crystal, functional, remark, electron injection barrier [eV]
a-Zr₀.₈Ca₀.₂O₁.₈ deposited on 4H-SiC, ML-r2SCAN with hybrid band edges, a learned potential made the glass; this method failed a lab check, 0.33
a-Ga₀.₈Er₀.₂O₁.₅ deposited on Ge, ML-r2SCAN with hybrid band edges, a learned potential made the glass; this method failed a lab check; 4f levels left out, 0.87